1. hexagonal AcBr3(11-20) (P63/m), from the bulk band edges: ML-HSE06 electron affinity 2.7 eV
2. tetragonal Zn2SnSiP4(1 0 1) (I-4), from the bulk band edges: ML-r2SCAN electron affinity 3.8 eV
3. monoclinic O7Si9(0 0 1) (Pm), from the bulk band edges: ML-r2SCAN electron affinity 3.9 eV
4. orthorhombic SeTe(0 1 0) (Fddd), from the bulk band edges: ML-HSE06 electron affinity 4.0 eV